MoAg8Ge7Si8As24 in Cm was studied in ML-r²SCAN, where its mass density equals 5.37 g/cc.

Within ML-r²SCAN, orthorhombic Ti6SB8C in Cmcm is found to have a mass density of 4.62 g/cc.

orthorhombic Mg2HgTe3 in Cmc2_1 was studied in ML-r2SCAN+rVV10, where its mass density equals 5.19 g/cc.

Within ML-r²SCAN, orthorhombic RbUNbO6 in Imma is found to have a mass density of 5.47 g/cc.

Within ML-GGA-PBEsol, rhombohedral La3YSc2Cu5 in R-3 is found to have a mass density of 6.41 g/cc.

tetragonal InFeO2 in P4/nbm was studied in ML-r2SCANh, where its mass density equals 5.91 g/cc.

Sr2CdI6 in P21 was studied in ML-r²SCAN, where its mass density equals 4.56 g/cc.

Within ML-r2SCAN+rVV10, triclinic CuBe3AlSb5 in P1 is found to have a mass density of 5.30 g/cc.

Within ML-r²SCAN, hexagonal Y2ScCaO in P6_3/m is found to have a mass density of 3.66 g/cc.

orthorhombic LiY6Mg3In3Pd in Pmc2_1 was studied in ML-r²SCAN, where its mass density equals 5.03 g/cc.

orthorhombic Na4TiO4 (sodium orthotitanate) in Cmcm was studied in ML-r²SCAN, where its mass density equals 2.66 g/cc.

Within ML-r²SCAN, triclinic Ag3BaF8 in P1 is found to have a mass density of 5.26 g/cc.